# Learned estimates of DFT results for known or invented materials (not calculations)

Q: What does ML-r²SCAN with HSE06 band edges give for YRh on GaP(110) (remark: this method failed a lab check)?
A: The electron injection barrier is 1.09 eV.

Q: What does ML-DFT (r2SCAN) give for amorphous Ge22Se50S15Te13 (remark: a learned potential made the glass)?
A: The static dielectric constant ε_0 is 9.0.

Q: What does ML-hybrid DFT (HSE06) give for Rb8Sb2Se (Immm, No. 71)?
A: The clamped-ion dielectric permittivity ε(∞) is 5.16.

Q: What does ML-DFT (r2SCAN) give for the (10-10) surface of TeNbV (P63/mmc)?
A: The work function is 4.04 eV.

Task: estimate the ML-r²SCAN+rVV10 result for glassy Al0.67Ca0.26Si0.07O1.075N0.22 (remark: a learned potential made the glass).
Answer: gravimetric density 2.97 g cm⁻³

Q: What does ML-DFT (r2SCAN) give for Fe2Pt3Si (Cmmm)?
A: The formation energy per atom is -0.42 eV atom⁻¹.

Task: estimate the ML-DFT (r2SCAN) result for amorphous Hf95Ge5 oxynitride with 31% N (remark: a learned potential made the glass).
Answer: static dielectric constant ε_0 22.4

Q: What does ML-r²SCAN with HSE06's shift give for glassy 70.5SiO2·24.2ZnO·5.3Al2O3 (remark: a learned potential made the glass; this method failed a lab check)?
A: The predicted Tauc bandgap E_g is 5.00 eV.

Task: estimate the ML-DFT (r2SCAN) result for the Zn-Ti-Cu compound Zn3TiCu2 (Fd-3m, No. 227).
Answer: ρ(300 K) 47 uOhm cm

Task: estimate the ML-hybrid DFT (HSE06) result for Va_{N} in Fr2Sn(NH2)6 (P-3, No. 147) (remark: further charges may be stable).
Answer: (+/0) thermodynamic transition level above the valence band edge 2.80 eV

Q: What does ML-r²SCAN+rVV10 give for Ba2In2Bi2P (P-1)?
A: The ħω_p is 3.12 eV.

Task: estimate the ML-r²SCAN+rVV10 with HSE06 band edges result for Va_{Ag} in silver lead telluride Ag2PbTe3 (Cc, No. 9) (remark: further charges may be stable).
Answer: (0/-) thermodynamic transition level above the valence band edge 0.02 eV

Q: What does ML-DFT (r2SCAN) give for a dilute Hf solute in bcc niobium metal?
A: The enthalpy of solution from the pure element is 0.28 eV.

Task: estimate the ML-r²SCAN, quasi-harmonic to first order result for the calcium cobalt boride CaCo12B6 (R-3m, No. 166).
Answer: α_V/3 at room temperature (r2SCAN) 9.4 ppm/°C

Task: estimate the ML-r²SCAN+U result for the actinium aluminum chromium oxide Ac3Al2CrO9 (P-3m1, No. 164).
Answer: formation energy per atom -3.53 eV atom⁻¹

Q: What does ML-r²SCAN on a learned potential's paths give for Ba diffusion via vacancies in barium scandium oxide Ba3Sc4O9 (R-3m, No. 166) (ion charge: 3, path: the easiest)?
A: The diffusion barrier is 1.90 eV.

Q: What does ML-DFT (r2SCAN) give for an amorphous SiO2–HfO2 dielectric stack incorporating a layer of Ta–Sn–O with cation fractions of 50% Ta and 50% Sn (remark: a learned potential made the glass; this method failed a lab check; the HfO2 is largely crystalline)?
A: The V_t shift is -0.164 V.

Q: What does ML-r²SCAN+rVV10 with HSE06 band edges give for Fm-3m Ag(111) on Fm-3m Mg2Ge(111) (remark: this method failed a lab check)?
A: The electron injection barrier is 0.07 eV.

Q: What does ML-DFT (PBEsol) give for ScW2As4 (Immm)?
A: The bulk elastic modulus is 144 GPa.

Task: estimate the ML-r²SCAN+rVV10 result for glassy 48.4Al2O3·38.7MgO·12.9B2O3 (remark: a learned potential made the glass).
Answer: gravimetric density 2.91 g cm⁻³

Task: estimate the ML-r²SCAN+rVV10 result for Ta3Mo3N4 (P4mm).
Answer: modulus of rigidity (G) 190 GPa

Task: estimate the ML-DFT (r2SCAN) result for the copper cadmium gallium telluride CuCd2GaTe4 (I-42m, No. 121).
Answer: modulus of rigidity (G) 19.2 GPa

Q: What does ML-r²SCAN+rVV10 with HSE06 band edges give for the cubic Ar(110)/rhombohedral ScCl3(0001) heterojunction?
A: The hole barrier from Ar into ScCl3 is -2.25 eV.

Q: What does ML-HSE06 + spin-orbit coupling give for the Si1−xGex (x = 0.875)–Ge heterointerface, coherently strained to (110)-oriented GaAs (remark: this method failed a lab check)?
A: The electron barrier from Si0.125Ge0.875 into Ge is 0.01 eV.

Task: estimate the ML-r²SCAN+rVV10 result for glassy W0.55Ti0.45O1.12N0.954 (remark: a learned potential made the glass).
Answer: tensile modulus 123 GPa

Task: estimate the ML-DFT (r2SCAN) result for LaSi2 in contact with InGaAs2(001).
Answer: interfacial energy -0.42 J m-2

Task: estimate the ML-DFT (r2SCAN) result for the (11-20) surface of KLiBe3S4 (P-6).
Answer: γ_surf 0.45 J m-2

Q: What does ML-r²SCAN+rVV10 give for amorphous W16Sb22Te62 (remark: a learned potential made the glass)?
A: The tensile modulus is 25.7 GPa.

Task: estimate the ML-DFT (r2SCAN) result for a dilute Ni solute in copper (Fm-3m, No. 225).
Answer: enthalpy of solution from the pure element 0.08 eV

Q: What does ML-r²SCAN+rVV10 with HSE06 band edges give for the lithiophosphate-type Li3PO4(110)/Cu3Au(111) interface?
A: The electron injection barrier is 4.86 eV.

Task: estimate the ML-r²SCAN+rVV10 with HSE06 band edges result for the tetragonal Cu2ZnSnSe4(100)/tetragonal BaWO4(001) heterojunction.
Answer: hole barrier from Cu2ZnSnSe4 into BaWO4 3.03 eV

Task: estimate the ML-r²SCAN+rVV10 result for double-layer MnBr2 (remark: this method failed a lab check).
Answer: W_sep 0.195 J m-2